| Formula | Symmetry | Method | Electron Fröhlich coupling constant |
|---|---|---|---|
| BiOCl | P4/nmm | ML-r²SCAN | 1.89 |
| Ge1 Mo2 O8 | C2/c | ML-r²SCAN | 2.39 |
| Ba2NI | P-6 | ML-r²SCAN+rVV10 and r²SCAN | 2.12 |
| Bi2 Cd3 Ge4 Li6 S16 | R3m | ML-r²SCAN | 1.57 |
| Mg3 Mo1 O6 | C2/m | ML-r²SCAN | 4.4 |
| Bi1 Ca1 I7 Sr4 | P6₃/m | ML-r²SCAN+rVV10 and r²SCAN | 2.28 |
| BeNiP2O7 | C2 | ML-r²SCAN | 10.2 |
| barium thioaluminate | Cccm | ML-r²SCAN+rVV10 and r²SCAN | 1.92 |
| Ag1 Ba2 F5 | Cmcm | ML-r²SCAN | 4.7 |
| Rb1 Sc1 Te2 | P6₃/mmc | ML-r²SCAN+rVV10 and r²SCAN | 1.47 |
| Li2 Na1 O8 Rb1 Si2 Sr2 | P1̄ | ML-r²SCAN | 3.02 |
| Ba1 Ga1 Lu1 O5 Sr1 | P3̄1c | ML-r²SCAN | 2.29 |